tetragonal ScGa2Sn2 in I4/m
functional: ML-r2SCAN meta-GGA
cohesive energy: 3.44 eV per atom